These calculated values have been blurred a little, so none is exact.

Applied to Cl migration by the vacancy mechanism in ZrSiO4 (I41/amd, zircon-type, on O's site, paired with a vacancy of O, charge +1) (remark: At the highest saddle the closed shell isn't the lowest electronic state), approximate HSE06 hybrid DFT gives the migration barrier (in all three dimensions) as 4.18 eV.
Approximate r2SCAN meta-GGA predicts the migration barrier (along [0 0 1]) for interstitial magnesium (Mgᵢ) diffusion in rutile SnO₂ (q = +2) to be about 0.70 eV.
Q: What is the approximate HSE06 hybrid DFT migration barrier (within the (0 0 1) plane) for diffusion of silicon-site phosphorus via silicon vacancies in 4H-SiC (q = -2, unpaired electrons: 1)? A: about 3.33 eV.
In this work, the migration barrier (in all three dimensions) for interstitial tin (Snᵢ) diffusion in corundum Al₂O₃ (q = 0) (remark: In r2SCAN a form with the displaced host atom further from the guest, or the host further rearranged, lies up to 0.4 eV below the lowest compact form) at the approximate HSE06 hybrid DFT level is 1.9 eV.
This section concerns diffusion of boron-site yttrium via boron vacancies in zinc-blende BN (q = -3), whose migration barrier (in all three dimensions) in approximate r2SCAN meta-GGA is 5.2 eV.
With the approximate HSE06 hybrid DFT functional, the migration barrier (along [0 1 0]) for interstitial hydrogen (Hᵢ) diffusion in β-Ga₂O₃ (q = +1) works out to about 0.59 eV.
Turning to interstitial zinc (Znᵢ) diffusion in GaP (gallium phosphide) (q = +2), the approximate HSE06 hybrid DFT migration barrier (in all three dimensions) amounts to 1.10 eV.
According to approximate r2SCAN meta-GGA, the migration barrier (along [0 0 1]) for interstitial platinum (Ptᵢ) diffusion in rutile TiO₂ (q = +2) equals about 0.93 eV.
